Learned estimates of DFT results for known or invented materials (not simulated directly)

compound & symmetry & case & method & γ$_{surf}$ [J/m²] \\
\hline
La$_2$NBi & No. 129 & (001) slab & ML-r²SCAN & 0.31 \\
Mn$_2$RuGe & No. 87 & (001) slab & ML-r²SCAN & 1.63 \\
Ca$_4$ScAsS$_4$ & No. 129 & (201) slab & ML-r²SCAN & 0.59 \\
K$_2$In$_2$Ni$_{11}$ & No. 167 & (10$\bar{1}$4) slab & ML-r²SCAN & 0.94 \\
Mg$_7$Ti & No. 225 & (331) slab & ML-GGA-PBEsol & 0.88 \\
TiRh$_2$Ge$_2$ & No. 139 & (213) slab & ML-GGA-PBEsol & 1.32 \\
Ta6Ru5Pd & Immm & (103) surface & ML-GGA-PBEsol & 2.55 \\
CuMgS$_2$ & No. 122 & (211) slab & ML-r²SCAN & 0.57 \\
Li$_2$BiSbS$_4$ & No. 31 & (103) slab & ML-r²SCAN+D4 & 0.37 \\
La$_2$SnS & No. 141 & (101) slab & ML-r²SCAN & 0.78 \\
Th$_3$PtS$_8$ & No. 29 & (403) slab & ML-r²SCAN & 0.71 \\
CaFe$_3$ & No. 194 & (11$\bar{2}$3) slab & ML-r²SCAN & 1.25 \\
ScAl3O6 & C2/c & (10-1) surface & ML-r²SCAN+rVV10 & 1.32 \\
BaNi2O3 & P-3m1 & (10-12) surface & ML-r²SCAN & 0.52 \\
ScFe2Ga2C & P4/mmm & (101) surface & ML-r²SCAN & 1.62 \\
Am$_6$HfO$_{12}$ & No. 148 & (21$\bar{3}$1) slab & ML-r²SCAN & 0.94 \\